Machine-learning estimates, not calculations

According to surrogate r²SCAN+rVV10, pyroxene-type BiGaO3(100)/t-HfO2(001) has an ideal work of separation (W_sep) of 1.97 J/m2. According to surrogate r²SCAN+rVV10, hexagonal MoS2(0001)/rhombohedral Al4C3(0001) has an ideal work of separation (W_sep) of 0.66 J/m2. At the surrogate r²SCAN+rVV10 level, MAX-phase Ti2GaN(0001)/orthorhombic SrCO3(101) (remark: this method failed a lab check: work of separation) shows an ideal work of separation (W_sep) of 1.17 J/m2. At the surrogate r²SCAN+rVV10 level, hexagonal Co(10-10)/hexagonal GaN(10-10) (remark: this method failed a lab check: work of separation) shows an ideal work of separation (W_sep) of 2.17 J/m2. At the surrogate r²SCAN+rVV10 level, anti-ThCr2Si2-type Gd2BiO2(001)/hexagonal Sc5Si3(10-10) shows an ideal work of separation (W_sep) of 2.25 J/m2. According to surrogate r²SCAN+rVV10, tetragonal CuInS2(110)/cubic BaF2(110) has an ideal work of separation (W_sep) of 0.59 J/m2. According to surrogate r²SCAN+rVV10, hexagonal MnAs(10-10)/orthorhombic CrB(021) has an ideal work of separation (W_sep) of 3.14 J/m2. At the surrogate r²SCAN+rVV10 level, Fm-3m Ac(110) on F-43m InP(110) (remark: this method failed a lab check: work of separation) shows an ideal work of separation (W_sep) of 2.17 J/m2. According to surrogate r²SCAN+rVV10, B2 TbZn(110)/orthorhombic SrSi6N8(100) (remark: this method failed a lab check: work of separation) has an ideal work of separation (W_sep) of 2.55 J/m2. According to surrogate r²SCAN+rVV10, hexagonal Ta3AlC2(0001)/cubic PbTe(100) (remark: this method failed a lab check: work of separation) has an ideal work of separation (W_sep) of 2.18 J/m2. At the surrogate r²SCAN+rVV10 level, tetragonal Ti5Te4(110)/orthorhombic Ca2Si(001) (remark: this method failed a lab check: work of separation) shows an ideal work of separation (W_sep) of 0.81 J/m2. According to surrogate r²SCAN+rVV10, Pm-3m RuAl(111) on P4/mmm PdHg(110) has an ideal work of separation (W_sep) of 2.85 J/m2. At the surrogate r²SCAN+rVV10 level, MgB-terminated MgB2(10−14) covered by Pd(001) (remark: this method has passed no lab check, and failed one on pairs that react) shows a separation work of 3.75 J/m2. At the surrogate r²SCAN+rVV10 level, tetragonal NbP(101)/orthorhombic CsCuO(110) (remark: this method failed a lab check: work of separation) shows an ideal work of separation (W_sep) of 0.55 J/m2. According to surrogate r²SCAN+rVV10, tetragonal Zr5Te4(110)/TaN(11-20) [P-6m2] has an ideal work of separation (W_sep) of 1.98 J/m2. At the surrogate r²SCAN+rVV10 level, tetragonal Nb5Te4(110)/face-centered cubic Al(100) shows an ideal work of separation (W_sep) of 1 J/m2.